Wherever a method is named below, the value is a machine-learned estimate of what it would give, not a calculation or measurement. Some random noise has been added.

The surrogate HSE06 value of the association energy (neutral defects, isolated defects minus complex) for a substitutional Sb atom paired with Pt at an interstitial site in Si (silicon) is 0.5 eV.
In the case of the W interstitial adjacent to a substitutional vanadium atom in diamond-cubic Ge (Fd-3m), the Eb (energy released on pairing) for neutral pair from neutral constituents from surrogate HSE06 is 2.1 eV.
For a system consisting of a Ca–Zn defect pair (Ca_In–Zn_i) in cubic In2O3, the surrogate HSE06 binding energy (positive if they attract) (between neutral defects) is about 2.9 eV.
For the Ag_{i}–V_{Te} pair in zinc-blende ZnTe, surrogate HSE06 gives the pair binding energy (positive means attraction) for neutral defects as 1.85 eV.
Applied to Ag(111) on α-MoB-structured MoB(112) with chlorine at 3.5 atoms per nm² trapped beneath the film (remark: not checked against measurements), surrogate r2SCAN gives the relaxed film-substrate work of separation as 0.7 J/m².
For the binding energy of the complex for neutral defects (> 0 is attractive) for a pair made of a vacancy on the O sublattice and a Pt atom occupying a Ge lattice site in rutile GeO<sub>2</sub> (P4<sub>2</sub>/mnm), the surrogate HSE06 value is 2.1 eV.
For the nearest-neighbour configuration of the Co_W substitutional defect and an added fluorine atom on top of the layer in WSe₂ monolayer (remark: all defects neutral), the surrogate HSE06 pair binding energy is 1.2 eV.
For a single zinc interstitial trapped by the dopant-decorated vacancy Be4V in α-Ge, the incremental binding energy (separate cluster and interstitial minus the combined complex, all neutral) expected from surrogate HSE06 is 2.66 eV.
